* tetragonal Y<sub>2</sub>Rh<sub>3</sub>GaSi<sub>4</sub> (P-4m2, no. 115): ML-r2SCAN R at λ = 550 nm 45.5 %
* W2Ni9Zn (P4/mmm): ML-r2SCAN R at λ = 550 nm 64.4 %
* hexagonal Hf<sub>3</sub>Zr<sub>9</sub>Ti<sub>8</sub>Ga<sub>9</sub>H<sub>3</sub> (P6<sub>3</sub>/mcm, no. 193): ML-r2SCAN R at λ = 550 nm 53.4 %
* GaTaO2 (P-6m2): ML-r2SCAN R at λ = 550 nm 51.8 %
* orthorhombic Zr<sub>2</sub>PtO (Cmcm, no. 63): ML-r2SCAN R at λ = 550 nm 53.6 %
* orthorhombic TmFeAl (Pnma, no. 62): ML-r2SCAN R at λ = 550 nm 55.7 %
* Sr5MgAg4 (P4/mmm): ML-r2SCAN R at λ = 550 nm 45.7 %
* Zr3TaAl8Ni3As9 (I4/mmm): ML-r2SCAN R at λ = 550 nm 47.1 %
* SrMgIrZn2 (Imm2): ML-r2SCAN R at λ = 550 nm 56.3 %
* TiNbFe6 (P4/mmm): ML-r2SCAN R at λ = 550 nm 57.1 %
* orthorhombic Y<sub>3</sub>In<sub>8</sub>Al<sub>3</sub> (Immm, no. 71): ML-r2SCAN R at λ = 550 nm 67.4 %
* orthorhombic Sr<sub>2</sub>CaAl<sub>8</sub>Ge<sub>4</sub>Au<sub>24</sub> (Cmcm, no. 63): ML-r2SCAN R at λ = 550 nm 64.8 %
* monoclinic ScHf<sub>5</sub>Rh<sub>6</sub> (C2/m, no. 12): ML-r2SCAN R at λ = 550 nm 46.6 %
* tetragonal HfTaAlNb (P4mm, no. 99): ML-r2SCAN R at λ = 550 nm 53.9 %
* tetragonal Ca<sub>2</sub>CuZn<sub>7</sub> (P-4m2, no. 115): ML-r2SCAN R at λ = 550 nm 81.2 %
* hexagonal CaGaB (P-6m2, no. 187): ML-r2SCAN R at λ = 550 nm 36.3 %
* tetragonal Y<sub>2</sub>Ag<sub>3</sub>AuZn<sub>4</sub> (P-4m2, no. 115): ML-r2SCAN R at λ = 550 nm 69.3 %
* monoclinic SrMgZr (C2/m, no. 12): ML-r2SCAN R at λ = 550 nm 57.7 %
* cubic Cu<sub>2</sub>VSn (Fm-3m, no. 225): ML-r2SCAN R at λ = 550 nm 46.7 %
* monoclinic Mg<sub>2</sub>Ti<sub>9</sub>Rh<sub>3</sub>Au<sub>4</sub> (C2/m, no. 12): ML-r2SCAN R at λ = 550 nm 54.4 %
* hexagonal CaLaGa (P-62m, no. 189): ML-r2SCAN R at λ = 550 nm 61.6 %
* monoclinic Y<sub>6</sub>Sb<sub>2</sub>BiSe<sub>3</sub> (C2/m, no. 12): ML-r2SCAN R at λ = 550 nm 29.9 %
* tetragonal LaMoIrP<sub>2</sub> (I-4m2, no. 119): ML-r2SCAN R at λ = 550 nm 46.3 %
* orthorhombic Sr<sub>3</sub>AgSi<sub>4</sub> (Pmmn, no. 59): ML-r2SCAN R at λ = 550 nm 39.1 %
* cubic Ni<sub>2</sub>Sn (Fd-3m, no. 227): ML-r2SCAN R at λ = 550 nm 52.5 %
* tetragonal Zr<sub>4</sub>IrAg<sub>5</sub> (P4/mmm, no. 123): ML-r2SCAN R at λ = 550 nm 51.2 %
* FeTaSePd (F-43m): ML-r2SCAN R at λ = 550 nm 47.1 %
* tetragonal Ti<sub>2</sub>RhLi (P4<sub>1</sub>2<sub>1</sub>2, no. 92): ML-r2SCAN R at λ = 550 nm 51.5 %
* trigonal SnTe<sub>2</sub> (P-3m1, no. 164): ML-r2SCAN+rVV10 R at λ = 550 nm 41.6 %
* orthorhombic Ga<sub>12</sub>Ag<sub>3</sub>AsPt<sub>3</sub> (Ibam, no. 72): ML-r2SCAN R at λ = 550 nm 63.4 %
* Ba2SrPt2 (P-3m1): ML-r2SCAN R at λ = 550 nm 29.9 %
* orthorhombic Zn<sub>5</sub>Ir<sub>6</sub>Ga (Immm, no. 71): ML-r2SCAN R at λ = 550 nm 39.3 %